Approximate values from a learned model (not calculations):

With ML-RPBE, we obtain for the (100) surface of PdSbS (space group P213) an OOH adsorption energy (RPBE) of 3.92 eV.